# Predictions of a model fitted to DFT (not calculations)

formula, space group, method, remark, result
C9H14N4O, P-1, ML-r2SCAN+rVV10, -, estimated band gap 3.67 eV
"a-As–Te–Se (7 at.% As, 71 at.% Te and 22 at.% Se)", -, ML-r2SCAN+rVV10, a learned potential made the glass, density 5.43 g/cm³
Co3Ga, Fm-3m, ML-DFT-PBEsol, -, resistivity at 300 K 7.9 μΩ cm
"a-Ge–Si–Se (36 at.% Ge, 12 at.% Si and 52 at.% Se)", -, ML-DFT (r2SCAN), a learned potential made the glass, static dielectric constant 15.0